compound; symmetry; functional; result
trigonal YGdWO₆; P3̄1c, trigonal; ML-r2SCAN shifted to the HSE06 gap; n_⊥c (λ = 589 nm) 2.17
LiMn(AsO4)(OH); P-1; ML-r2SCAN+U shifted to the HSE06 gap; α at 589 nm (direct transitions only) 0.0 per μm
tetragonal TiVZr₂Ge₄; P4mm, tetragonal; ML-DFT (r2SCAN); ratio of absorption cross-section to particle volume for a small sphere suspended in water at wavelengths of 400 to 700 nm 12.5 μm²/μm³
Ca2Ir4Ga3Sn; Imma; ML-DFT (r2SCAN); largest phonon DOS gap 8 1/cm